Task: estimate the ML-DFT-HSE06 result for SnK₄Se₄ (P4̄3n, cubic).
Answer: predicted band gap 3.0 eV

Task: estimate the ML-r2SCAN+rVV10 with HSE06 band edges result for Sb(0001)/MgO(001) (rock salt type).
Answer: electron barrier 4.5 eV